# Estimates from a network trained on simulations for materials that may not exist (not simulated directly)

Q: What does ML-r²SCAN give for the GaN(000-1)–PdZn interface?
A: The interface energy is 1.68 J/m^2.